Predictions of a model fitted to DFT for possibly hypothetical materials

ML-DFT (r2SCAN) gives HfCuSiAs (P4/nmm) a least unscreened plasma energy over polarisations of 2.17 eV.

ML-DFT (r2SCAN) gives ReHg2Te6Mo6Pd4 (Pm) a least unscreened plasma energy over polarisations of 0.69 eV.

ML-DFT (r2SCAN) gives Mg4InAl5 (P4/mmm) a least unscreened plasma energy over polarisations of 8.07 eV.

ML-DFT (r2SCAN) gives La₆Mg₃Pa₂Fe₃N₅ (Cmm2) a least unscreened plasma energy over polarisations of 1.03 eV.

ML-DFT (r2SCAN) gives Sc₆IrGe (R3̄) a least unscreened plasma energy over polarisations of 1.66 eV.

ML-DFT (r2SCAN) gives Zr₄In₂CN (P3̄m1) a least unscreened plasma energy over polarisations of 2.40 eV.

ML-DFT (r2SCAN) predicts that Si₃GePt₃Rh₉ (Pmn2₁) has a least unscreened plasma energy over polarisations of 2.27 eV.

ML-r²SCAN+rVV10 predicts that Sr₄Bi₂Zn (I4/mmm) has a least unscreened plasma energy over polarisations of 1.04 eV.

ML-DFT (r2SCAN) gives Cr₄AlSi (I422) a least unscreened plasma energy over polarisations of 1.30 eV.

ML-DFT (r2SCAN) gives Ti₃Nb₂In₂ (C2/m) a least unscreened plasma energy over polarisations of 2.01 eV.

ML-DFT (r2SCAN) predicts that BaFeAlGa (R3m) has a least unscreened plasma energy over polarisations of 1.46 eV.

ML-DFT (r2SCAN) predicts that Y₄Mg₂GaAu₂ (Pm) has a least unscreened plasma energy over polarisations of 1.95 eV.

ML-DFT (r2SCAN) predicts that Ti₄InSnC₂ (P6̄m2) has a least unscreened plasma energy over polarisations of 2.15 eV.

ML-DFT (r2SCAN) predicts that kappa-phase Hf₉Re₄Co has a least unscreened plasma energy over polarisations of 1.79 eV.

ML-DFT (r2SCAN) gives BaAu₃Bi (Cmcm) a least unscreened plasma energy over polarisations of 2.56 eV.

ML-DFT (r2SCAN) gives Y₄CuAl₁₂ (Im3̄m) a least unscreened plasma energy over polarisations of 3.29 eV.

ML-DFT (r2SCAN) predicts that Mo2CuIr (I4/mmm) has a least unscreened plasma energy over polarisations of 4.41 eV.

ML-DFT (r2SCAN) gives WVAl₂ (Cmmm) a least unscreened plasma energy over polarisations of 3.75 eV.

ML-DFT (r2SCAN) predicts that NbFe₃Ga₂ (Pbam) has a least unscreened plasma energy over polarisations of 1.99 eV.

ML-DFT (r2SCAN) predicts that TaNi3 (P21/m) has a least unscreened plasma energy over polarisations of 2.38 eV.

ML-r²SCAN+rVV10 gives La4PtPSe2 (P2/m) a least unscreened plasma energy over polarisations of 1.86 eV.

ML-DFT (r2SCAN) gives YCo₂CuSi₂ (Imma) a least unscreened plasma energy over polarisations of 2.94 eV.

ML-DFT (r2SCAN) predicts that RuIr₃Sn₈ (Pm3̄m) has a least unscreened plasma energy over polarisations of 4.29 eV.

ML-DFT (r2SCAN) predicts that CeCo₉Ni₃B₆ (R3m) has a least unscreened plasma energy over polarisations of 1.97 eV.